Estimated by a model fitted to DFT

Compound & Functional & Remark & W$_{sep}$ [J m⁻²] \\
\hline
V$_{2}$MoO$_{8}$(010) covered by Ta$_{2}$GaC(0001) & ML-r²SCAN+rVV10 & this method failed a lab check: work of separation & 4.13 \\